None of the values below was calculated or measured; each is a machine-learned estimate of what the named method would yield. Some random noise has been added.

Using ML-HSE06 hybrid DFT, we find that the pair binding energy (isolated defects minus complex) for neutral pair from neutral constituents for Ni on Hf's site next to Zn on Si's site in HfSiO4 (I41/amd) is 0.94 eV.
As for the F_i–S_As complex in Al1 As1, the binding energy (positive if they attract) (between neutral defects) with ML-HSE06 hybrid DFT comes out at 2.56 eV.
For reference, the ML-r2SCAN meta-GGA relaxed separation work for Ag(001) on Si-terminated V3Si(111) with 6.2 chromium atoms per square nanometre where the two meet (remark: not checked against measurements) is about 2.3 J m-2.
Here the interface segregation energy for interstitial nitrogen at the Si(100) face beneath a layer of TaMoN (remark: an idealized interface) is given by ML-r2SCAN meta-GGA as -2.97 eV.
Modelling Li on Si's site next to Sc on Si's site in diamond cubic Si (Fd-3m) with ML-HSE06 hybrid DFT, one finds that the association energy (positive if bound) for neutral pair from neutral constituents is 3.1 eV.
Within ML-HSE06 hybrid DFT, the binding energy E_b for neutral defects (> 0 is attractive) for the V_Ga-Mn_Ga associate in GaAs (gallium(III) arsenide) comes to 0.6 eV.
Going by ML-HSE06 hybrid DFT, the interstitial-to-cluster binding energy for oxygen at an interstitial site held at a single As4V defect in Si-I (remark: all defects neutral) should be 0.9 eV.
With the ML-r2SCAN meta-GGA functional, the minimum segregation energy (interface minus semiconductor interior, at the most favourable site) for indium occupying one Si site sitting between the YSe film and the Si(100) surface (remark: an idealized interface) works out to -0.76 eV.
With ML-r2SCAN meta-GGA, the best-site segregation energy (interface minus semiconductor interior) for titanium at an interstitial site where W meets Si(100) (remark: an idealized interface) is about -2.16 eV.
Estimated relaxed work of separation (cost per unit area of detaching the film, with the impurity on the more favourable face) for NiAl(110) on YF3(010) with 2.4 atoms of fluorine per square nanometre trapped beneath the film (remark: this method failed a lab check: a work of adhesion's change between two substrates) (ML-r2SCAN+rVV10): 0.6 J m-2.
The segregation energy (best interface site versus semiconductor bulk, negative values favour pile-up) obtained with ML-r2SCAN meta-GGA for the manganese interstitial at the interface between La5Si3 and SiGe(100) (remark: an idealized interface) is -2.31 eV.
The short answer is that the ML-r2SCAN meta-GGA dopant segregation energy (best interface site relative to the semiconductor interior, negative if the interface is preferred) for Ta2Co on Si(100) with zirconium at an interstitial site at the interface (remark: an idealized interface) is about -3.1 eV.
With ML-r2SCAN+rVV10, the relaxed adhesion energy (work per area to split the interface, minimized over which surface keeps the impurity) for the Al(001)/ReB2(10-10) junction incorporating magnesium at 0.38 monolayer coverage (remark: this method has passed no lab check, and failed one on pairs that react) is 2.6 J m-2.
For the Mo(110)/LaOCl(001) interface after the addition of 1.3e15 oxygen atoms per square centimetre (remark: not checked against measurements), we find the ML-r2SCAN meta-GGA relaxed film-substrate work of separation to be about 0.0 J m-2.
When interstitial Co next to interstitial N in β-Ga2O3 (C2/m) is treated with ML-HSE06 hybrid DFT, the binding energy (positive if they attract) (between neutral defects) is 4.4 eV.
For a system consisting of interstitial silver placed at the W5Si3-on-Si(111) interface (remark: an idealized interface), the ML-r2SCAN meta-GGA dopant segregation energy is -2.03 eV.
For YB6(111) covered first with sulfur at a coverage of 0.46 ML and then with Ag(111) (remark: not checked against measurements), ML-r2SCAN meta-GGA gives the relaxed work of separation (cost per unit area of detaching the film, with the impurity on the more favourable face) as 0.3 J m-2.
Estimated binding energy (neutral pair from neutral constituents, positive = bound) for a vacancy of Zr next to Se on O's site in HfZrO4 (Pc, an ordered alloy) (ML-HSE06 hybrid DFT): 5.8 eV.
